Task: estimate the ML-r2SCAN+rVV10 result for Ba2N2S6 (space group P2_1/c, #14) (calculated at 300 K).
Answer: κ_lat without phonon-isotope scattering 1.1 W m⁻¹ K⁻¹

Q: What does ML-RPBE give for a (111)-oriented surface of CaMg15C8 (space group F-43m, #216)?
A: The nitrogen adsorption energy calculated with the RPBE functional is -0.2 eV.

Q: What does ML-DFT-r2SCAN give for ordered In0.5Ga0.5Te0.5Se0.5 (space group R3m, #160)?
A: The formation enthalpy is -0.5 eV atom⁻¹.

Task: estimate the ML-r2SCAN with HSE06 band edges result for a VAu2 contact to diamond (100) (remark: this method failed a lab check).
Answer: n-type Schottky barrier 4.1 eV

Task: estimate the ML-DFT-r2SCAN result for Zr3Ni6Ga2 (space group Im-3m, #229).
Answer: electrical resistivity at 300 K 99 uOhm cm

Q: What does ML-DFT-r2SCAN give for a Ca2In contact to Si (100), with Ga segregated at the interface?
A: The interfacial energy is 0.0 J/m².

Q: What does ML-DFT-r2SCAN give for V_Pd (q = 0) in Mn3Pd (space group Pm-3n, #223) (Pd-rich growth conditions)?
A: The E_f is 2.5 eV.

Q: What does ML-DFT-r2SCAN give for the (01-12) surface of BaZnO2 (space group P3121)?
A: The ionization potential is 4.5 eV.

Task: estimate the ML-DFT-HSE06 result for Ba2PdGe (space group P-43m, #215).
Answer: estimated E_gap 0.0 eV

Q: What does ML-DFT-r2SCAN give for TaZn4In3Ni5Ge3 (space group P-6c2, #188)?
A: The estimated E_gap is 0.0 eV.

Task: estimate the ML-DFT-r2SCAN result for amorphous Co29Ni42Zn29 (remark: a learned potential made the glass; the modulus is about 15% above a fully relaxed glass's).
Answer: Young's modulus 117 GPa

Task: estimate the ML-DFT-HSE06 result for HgAs2S4 (space group P1, #1).
Answer: estimated E_gap 2.2 eV

Task: estimate the ML-r2SCAN+rVV10 result for amorphous Hf92S8 oxynitride with 47% N (remark: a learned potential made the glass).
Answer: density 9.7 g cm⁻³

Q: What does ML-DFT-r2SCAN give for TiAsS2 (space group P-3m1, #164)?
A: The G-modulus is 18 GPa.

Task: estimate the ML-DFT-r2SCAN result for MgCrO4 (space group I-4, #82).
Answer: K_0 9 GPa

Q: What does ML-HSE06 + spin-orbit coupling give for GaAs0.125P0.875/ZnSe0.75Te0.25 on GaAs(001) (remark: this method failed a lab check)?
A: The hole barrier from the first layer into the second layer is 0.2 eV.